README: all listed values are machine-learned estimates of what the stated method would give and should not be cited as calculations or measurements. Some random noise has been added.

What does ML-predicted r2SCAN meta-GGA give for the impurity-modified work of separation of Al(111) deposited over 0.83 ML of N on SnO₂(110) (rutile structure) (remark: not checked against measurements)? about 2.2 J/m2.
Checked the ML-predicted r2SCAN meta-GGA segregation energy per atom (most stable interface position minus a position inside the semiconductor) for S substituting for Si at the buried interface of Zr₃Au-covered Si(110) (remark: an idealized interface) and got about -2.98 eV.
With ML-predicted r2SCAN meta-GGA, the film-substrate work of separation (including relaxation, with the impurity remaining on the surface where it is more stable) for Pt(111)/Al₂SiO₅(001) (andalusite structure) with 4.1 atoms/nm² of S between film and substrate (remark: not checked against measurements) is 0.3 J/m2.
With ML-predicted HSE06 hybrid DFT, the complex binding energy (> 0 is attractive) for neutral defects for a Pt interstitial defect neighboring a Fe interstitial defect in Ge is 1.4 eV.
The entry for a single Al interstitial located at the Si(111)/ErS boundary (remark: an idealized interface) records the ML-predicted r2SCAN meta-GGA segregation energy (energy change on moving the dopant from inside the semiconductor to its most stable interface site) as -2.6 eV.
The short answer is that the ML-predicted HSE06 hybrid DFT binding energy (positive if they attract) (between neutral defects) for Be on Ge's site next to interstitial B in diamond-cubic Ge (Fd-3m) is about 1.8 eV.
ML-predicted HSE06 hybrid DFT | a complex of one vacancy and two In and two Sb on adjoining lattice sites in diamond cubic Si (Fd-3m) | total association energy (energy released when the vacancy and all dopants come together, all species neutral) | about 6.5 eV
For Bi(N)-O(N) in hexagonal BN, the binding energy (positive if they attract) (between neutral defects) expected from ML-predicted HSE06 hybrid DFT is 0.47 eV.
Here the interstitial binding energy (relative to the existing neutral cluster and a distant neutral interstitial, positive if bound) for the defect in diamond-cubic Ge (Fd-3m) made by adding interstitial Mo to the dopant-decorated vacancy Al3V is given by ML-predicted HSE06 hybrid DFT as 2.5 eV.
We report the ML-predicted r2SCAN+rVV10 relaxed adhesion energy (work per area to split the interface, minimized over which surface keeps the impurity) for TiAl(101) on TaB(111) (CrB structure) with an amount of S equivalent to 0.29 ML where the two meet (remark: this method has passed no lab check, and failed one on pairs that react) as 2.3 J/m2.
Note that the ML-predicted r2SCAN meta-GGA segregation energy (negative when the best interface site is more stable than a site inside the semiconductor) for Ga on a host lattice site at the interface between LaGe (relaxed from COD 7222537) and Si(110) (remark: an idealized interface) is about -1.6 eV.
